Surrogate-model predictions

{"compound": "R-3m PtTe(0001) on P4/mmm FePt(101)", "method": "surrogate r2SCAN+rVV10", "interface separation energy [J/m^2]": 1.64}
{"compound": "Ag2SiS3(001) with a Ta4N5(001) overlayer", "method": "surrogate r2SCAN+rVV10", "remark": "this method failed a lab check: work of separation", "interface separation energy [J/m^2]": 1.03}
{"compound": "P42/mnm MoO2(100) on R-3 MgPdF6(0001)", "method": "surrogate r2SCAN+rVV10", "remark": "this method failed a lab check: work of separation", "interface separation energy [J/m^2]": 1.28}
{"compound": "Ba3Nb2O8(0001) with a TaS2(0001) overlayer", "method": "surrogate r2SCAN+rVV10", "remark": "this method failed a lab check: work of separation", "interface separation energy [J/m^2]": 0.39}
{"compound": "Pm-3m MgAg(100) on Pm-3m BaSnO3(100)", "method": "surrogate r2SCAN+rVV10", "remark": "this method failed a lab check: work of separation", "interface separation energy [J/m^2]": 2.49}
{"compound": "Hf(0001) coating on 4H-structured SiC(10−10)", "method": "surrogate r2SCAN+rVV10", "remark": "this method failed its lab check", "work of interfacial separation per unit area [J/m^2]": 4.21}
{"compound": "ScAl3N4(010) [wurtzite (11-20)] with a SiSe2(100) overlayer", "method": "surrogate r2SCAN+rVV10", "interface separation energy [J/m^2]": 0.41}
{"compound": "I4/mmm Ba2ZrO4(001) on P-3m1 MgI2(0001)", "method": "surrogate r2SCAN+rVV10", "interface separation energy [J/m^2]": 0.23}